Approximate values from a learned model (not calculations).

At the ML-r2SCAN, from the Fermi surface level, CaBi₄O₅F [P4/mmm, #123] shows an average plasma frequency ωp of 3.23 eV.